Estimated by a model fitted to DFT

Task: estimate the estimated HSE06 result for a C–Se defect pair (C_{Si}–Se_{Ge}) in zincblende Si₀.₅Ge₀.₅ [F4̄3m] (atomically ordered alloy) (remark: shallow levels aren't counted).
Answer: transition level above valence band (+2/+1) 0.1 eV

Q: What does estimated HSE06 give for a Lu–W defect pair (Lu_{Hf}–W_{Hf}) in o-HfO₂ [Pca2₁] (remark: shallow levels aren't counted)?
A: The transition level above valence band (0/-1) is 3.67 eV.